Surrogate-model predictions for materials that may not exist (not calculations).

We ran ML-r2SCAN on YGa₃O₆ [P4₂/nmc, #137] and found that its estimated band gap is 3.4 eV.
We ran ML-r²SCAN+rVV10 on the Sr-terminated SrHfO₃(010)/Mo(110) interface (remark: this method failed a lab check) and found that its work of separation is 1.1 J/m².
We ran ML-r2SCAN on LiZnAlF₆ [P321, #150] and found that its lattice contribution to the thermal conductivity at room temperature (directional average, single isotope per element, r2SCAN + BTE) is 4 W/(m·K).
When SrCa₂I₃F₃ [R3, #146] is calculated with ML-r²SCAN and r²SCAN+rVV10, the electronic dielectric constant is 3.2.